Neural-network predictions for possibly hypothetical materials (not calculations).

the Si(001)–ScGa2 interface was studied in ML-r2SCAN with HSE06 band edges (remark: this method failed a lab check), where its electron barrier equals 0.14 eV.
Within ML-r2SCAN with HSE06 band edges, the β-Ga2O3(001)–Ti2Pd interface (remark: this method failed a lab check) is found to have an electron barrier of -0.11 eV.
the AlGaN2(0001)–HfZn2 interface was studied in ML-r2SCAN with HSE06 band edges (remark: this method failed a lab check), where its electron barrier equals 0.87 eV.
the SiGe(001)–AuGa2 interface was studied in ML-r2SCAN with HSE06 band edges (remark: this method failed a lab check), where its electron barrier equals 0.83 eV.
HfRh on Si(111) was studied in ML-r2SCAN with HSE06 band edges (remark: this method failed a lab check), where its electron barrier equals 0.46 eV.
Mo2B on AlGaN2(0001) was studied in ML-r2SCAN with HSE06 band edges (remark: this method failed a lab check), where its electron barrier equals 1.48 eV.
the GaP(001)–YZn12 interface was studied in ML-r2SCAN with HSE06 band edges (remark: this method failed a lab check), where its electron barrier equals 1.00 eV.
Within ML-r2SCAN with HSE06 band edges, the AlN(0001)–ZrGa interface (remark: this method failed a lab check) is found to have an electron barrier of 2.29 eV.
Within ML-r2SCAN with HSE06 band edges, the Ga2AsP(001)–MoNi3 interface (remark: this method failed a lab check) is found to have an electron barrier of 1.13 eV.
Within ML-r2SCAN with HSE06 band edges, the GaN(000-1)–PtSi interface (remark: this method failed a lab check) is found to have an electron barrier of 0.70 eV.
the GaSb(110)–TaPd3 interface was studied in ML-r2SCAN with HSE06 band edges (remark: this method failed a lab check), where its electron barrier equals 0.36 eV.
Within ML-r2SCAN with HSE06 band edges, NiAs2 on N-terminated diamond(001) (remark: this method failed a lab check) is found to have an electron barrier of 3.15 eV.